amorphous C70Si12H12O6 at 2.606 g/cm³ / ML-r2SCAN+rVV10 (remark: a learned potential made the glass) / Young's modulus 272 GPa
non-crystalline Co0.52Zr0.12B0.36 / ML-r²SCAN (remark: a learned potential made the glass; the modulus is about 15% above a fully relaxed glass's) / Young's modulus 203 GPa
In0.04Ge0.27Te0.36Se0.33 glass / ML-r2SCAN+rVV10 (remark: a learned potential made the glass) / Young's modulus 19.8 GPa
In0.65Si0.19Sn0.16O1.68 glass / ML-r2SCAN+rVV10 (remark: a learned potential made the glass) / Young's modulus 102 GPa